Surrogate-model predictions

formula, system, functional, remark, result
sinoite (disilicon dinitride oxide), pair made of a substitutional Cl impurity at the O site and a F interstitial defect, estimated HSE06, shallow levels aren't counted, (0/+) charge transition level above the VBM 0.23 eV
4H-silicon carbide, pair made of a substitutional Au impurity at the C site and a Si-on-C antisite defect, ML-estimated HSE06, shallow levels aren't counted, (−/0) charge transition level above the VBM 1.62 eV